# Approximate values from a learned model for known or invented materials (not calculations)

niobium nickel selenide (Nb2Ni3Se8) (Pbam), neutral V_Se defect, μ_Se at the Se-rich limit | ML-r2SCAN+rVV10 | defect formation energy: 2.16 eV
Ag2CdS2 (P21/c), neutral Cd vacancy, Cd-rich | ML-r2SCAN+rVV10 | defect formation energy: 2.56 eV
ScSi2O6 (P-1), neutral V_O defect, μ_O at the O-rich limit | ML-DFT-r2SCAN | defect formation energy: 1.52 eV
ZrZn2 intermetallic (Fd-3m), neutral V_Zn defect, μ_Zn at the Zn-rich limit | ML-DFT-r2SCAN | defect formation energy: 2.00 eV
Hf2ZrZn6 intermetallic (P6/mmm), neutral V_Zr defect, μ_Zr at the Zr-rich limit | ML-DFT-r2SCAN | defect formation energy: 2.97 eV
RaCuSi2O6 (I4/mmm), neutral V_O defect, μ_O at the O-rich limit | ML-DFT-r2SCAN | defect formation energy: 4.76 eV
Rh3SbSe6 (R-3m), neutral V_Se defect, μ_Se at the Se-rich limit | ML-r2SCAN+rVV10 | defect formation energy: 2.11 eV
aluminum selenide (Al4Se3) (Pnnm), neutral V_Se defect, μ_Se at the Se-rich limit | ML-r2SCAN+rVV10 | defect formation energy: 3.16 eV
C12H8HgN8S2 (P-1), neutral V_C defect, μ_C at the C-rich limit | ML-r2SCAN+rVV10 | defect formation energy: 0.23 eV
InGa2Se3S (Cc), neutral V_S defect, μ_S at the S-rich limit | ML-r2SCAN+rVV10 | defect formation energy: 2.32 eV
scandium iridium boride (Sc2Ir5B4) (Fmmm), neutral V_Ir defect, μ_Ir at the Ir-rich limit | ML-DFT-r2SCAN | defect formation energy: 2.38 eV
potassium silver sulfide (K7Ag3S2) (I4/mmm), neutral V_K defect, μ_K at the K-rich limit | ML-DFT-r2SCAN | defect formation energy: 1.18 eV